Surrogate-model predictions

- wurtzite GaN [P63mc], Al on Ga's site next to Mo on Ga's site: estimated HSE06 pair binding energy (neutral defects, isolated defects minus complex) 0.02 eV
- silicon-I, complex formed by beryllium at a substitutional site and nickel in an interstitial position (Be(Si)–Ni(i)): estimated HSE06 (remark: shallow levels aren't counted) (0/-1) thermodynamic transition level above the valence band edge 0.08 eV
- monoclinic zirconium dioxide [P21/c], complex formed by a nitrogen dopant on an oxygen site and iron in an interstitial position (N(O)–Fe(i)): ML-predicted HSE06 pair binding energy (EF = Ev + Eg/2, isolated defects minus complex) 0.85 eV
- IGZO (InGaZnO4) [P2/m], complex formed by the indium vacancy and interstitial oxygen (V(In)–O(i)), compositionally ordered alloy: estimated HSE06 (remark: shallow levels aren't counted) (+1/-1) thermodynamic transition level above the valence band edge 1.19 eV
- zinc(II) oxide (ZnO) [P63mc], lanthanum–vacancy pair moving on the zinc sublattice, wurtzite, charge state -1: ML-predicted HSE06 migration barrier 1.62 eV
- TiO2 [I41/amd], Pt migration by the interstitial mechanism, anatase, charge +4: ML-r²SCAN migration barrier 1.99 eV
- 2H-aluminum nitride, complex formed by an arsenic dopant on an aluminum site and a zirconium dopant on an aluminum site (AsAl–ZrAl): ML-estimated HSE06 pair binding energy ((As(Al)–Zr(Al))^-1 from As(Al)^-1 + Zr(Al)^0, isolated defects minus complex) 1.65 eV
- beta-gallium(III) oxide [C2/m], complex formed by a tantalum dopant on a gallium site and a tellurium dopant on an oxygen site (TaGa–TeO): ML-estimated HSE06 pair binding energy (neutral defects, isolated defects minus complex) 0.26 eV
- yttrium trifluoride (YF3) [Pnma], lanthanum interstitial migration, orthorhombic, charge state +3: ML-r²SCAN migration barrier 2.1 eV
- hexagonal germania, complex formed by a hafnium dopant on a germanium site and vanadium in an interstitial position: ML-HSE06 pair binding energy (n-type limit, EF = Ec, isolated defects minus complex) 0.68 eV
- cubic Y2O3 [Ia-3], C on O's site next to a vacancy of O: surrogate HSE06 (remark: shallow levels aren't counted) (+1/0) thermodynamic transition level above the valence band edge 3.03 eV
- quartz (silicon dioxide) [P3221], complex formed by an yttrium dopant on a silicon site and carbon in an interstitial position (Y(Si)–C(i)): estimated HSE06 (remark: shallow levels aren't counted) (-1/-3) thermodynamic transition level above the valence band edge 6.5 eV